# Learned estimates of DFT results for known or invented materials

[an ML model of the study of adsorption in HSE06 (starting from r2SCAN's structures)] SmWO₃N(001) surface (P1̄, #2): E_ad of F using HSE06 = 1.23 eV
[ML-r²SCAN] MnFeTe₄(001) surface (P2/m, #10): H adsorption energy (r2SCAN) = 0.43 eV
[ML-r²SCAN] Hf₂ZrFe₄As₄(110) surface (Pm, #6): F adsorption energy (r2SCAN) = -2.46 eV
[ML-r²SCAN] TiTaFeCoAs₂(210) surface (Pmn2₁, #31): N adsorption energy (r2SCAN) = -1.54 eV
[ML-r²SCAN] HoAu₃(001) surface (P4̄c2, #116): O adsorption energy (r2SCAN) = 0.19 eV
[an ML model of the study of adsorption in HSE06+D4 (starting from r2SCAN's structures)] Co₂SiBS(101) surface (Immm, #71): adsorption energy E_ads of CO calculated using HSE06 with the D4 dispersion correction = -1.46 eV
[ML-r²SCAN] Ag₆ZrF₁₂(0001) surface (R3̄, #148): C adsorption energy (r2SCAN) = 4.16 eV
[ML-RPBE] NbFeCo₁₄(110) surface (Fm3̄m, #225): RPBE adsorption energy of N = -1.01 eV
[ML-r²SCAN] V₂MoPd(110) surface (P4/nmm, #129): H adsorption energy (r2SCAN) = -1.01 eV
[ML-RPBE] CaCu₂P₂(102) surface (P4/nmm, #129): RPBE adsorption energy of H = -0.20 eV
[ML-RPBE] Mo2B (I4/mcm), (001) surface: RPBE adsorption energy of O = -1.72 eV
[ML-RPBE] LuCu₂Si₂(111) surface (Amm2, #38): RPBE adsorption energy of CO = -0.70 eV
[an ML model of the study of adsorption in HSE06 (starting from r2SCAN's structures)] Hf₂TiO₃N₂(010) surface (Cmc2₁, #36): E_ad of F using HSE06 = 0.44 eV
[ML-RPBE] SrEr2S4 (Pnma), (031) surface: RPBE adsorption energy of H = 0.92 eV
[ML-RPBE] VSr (P4/nmm), (101) surface: RPBE adsorption energy of CO = -1.69 eV
[ML-RPBE] MnCoNiO(100) surface (P4₂/mmc, #131): RPBE adsorption energy of N = -0.33 eV
[an ML model of the study of adsorption in HSE06+D4 (starting from r2SCAN's structures)] Hf₂ON₂(100) surface (P2₁/c, #14): HSE06-D4 E_ad of F = -0.09 eV
[an ML model of the study of adsorption in HSE06+D4 (starting from r2SCAN's structures)] RbBa₂Os₃O₁₂(0001) surface (R3̄m, #166): adsorption energy E_ads of CO calculated using HSE06 with the D4 dispersion correction = -0.63 eV
[ML-RPBE] Cu₅AuGa₂(001) surface (I4/mmm, #139): RPBE adsorption energy of NH₃ = -0.28 eV
[ML-r²SCAN] Ba₃RuO₅(100) surface (C2/m, #12): E_ads of OOH (r2SCAN) = 2.39 eV
[an ML model of the study of adsorption in HSE06 (starting from r2SCAN's structures)] MgHf₅N₆(101) surface (C2/m, #12): E_ad of S using HSE06 = -1.81 eV
[an ML model of the study of adsorption in HSE06 (starting from r2SCAN's structures)] Ag5Tc3O13 (P63/m), (0001) surface: ΔE_ads(OH) at the HSE06 level = 2.35 eV
[an ML model of the study of adsorption in HSE06 (starting from r2SCAN+rVV10's structures)] LaPd₂H₆(101̄1) surface (P6/mmm, #191): E_ad of O using HSE06 = 0.09 eV
[ML-RPBE] K4Zn2SnSi (Amm2), (102) surface: RPBE adsorption energy of H = -0.11 eV